Estimates, from a fitted model

# ML-estimated modulus of elasticity [GPa]
Ca12CuSn2O17 is 165
YZr4InN4 [Fm-3m, #225] is 240
ZrMnMoC3 is 340
Mo5C3 [I4/mcm, #140] is 404
CoRu3 is 390
KNiSb is 38.4
Y2Er2Lu2Ge6O21 is 156
Li2BaCd2Si2 is 66